Estimates, from a fitted model

For each compound: ML-estimated melting point [K]; ML-estimated enthalpy of formation [eV/atom]; ML-estimated mean atomic volume [Å³/atom]; ML-estimated characteristic Debye temperature [kelvin]; ML-estimated thermal conductivity [W m⁻¹ K⁻¹]
As3Er, 1354, -0.76, 21.0, 257, 7.8
Cu4GdIr, 1463, -0.26, 14.89, 283, 24.2
SiFePt, 1354, -0.49, 13.31, 295, 4.29
Y2Pb, 1964, -0.62, 28.8, 226, 3.13
BaNaBiSe3, 1141, -1.2, 29.8, 183, 0.52
CuSb(PSe3)2, 738, -0.19, 24.5, 176, 1.51
AgBi(SnSe3)2, 915, -0.36, 26.6, 170, 0.58
Nb6S7, 1902, -1.2, 17.37, 379, 6.7
Cs3SmF6, 1191, -3.5, 24.1, 178, 0.89
Na3In2As3, 1081, -0.46, 25.0, 222, 1.84
HfAg2Se2O, 1200, -1.2, 19.47, 180, 0.377
ZnP, 1174, -0.30, 17.48, 380, 3.11
Na3CN2, 938, -0.45, 14.77, 373, 3.82
Amm2 LuCoN2, 1865, -1.0, 11.57, 409, 18.0
Tb4Cr3CdIr6, 1794, -0.52, 18.06, 235, 8.1
Gd3I10Cl3, 802, -1.5, 39.1, 123, 0.74